ML-r2SCAN with hybrid band edges gives a film of amorphous Sc0.6Sn0.4O1.7 on Si3Ge (remark: a learned potential made the glass; this method failed a lab check) an electron barrier of 0.52 eV.
an ML model of a learned potential gives amorphous Si83Y17 oxynitride with 38% N a density of 3.11 g/cm³.
ML-r2SCAN with HSE06 band edges gives the point defect Va_Cu in AlCu2GaS4 [I-4, No. 82] (remark: further charges may be stable) a transition level above valence band (0/-1) of 0.16 eV.
ML-r2SCAN+rVV10 gives Sn2SiO4 [Cm] a formation energy of -2.05 eV per atom.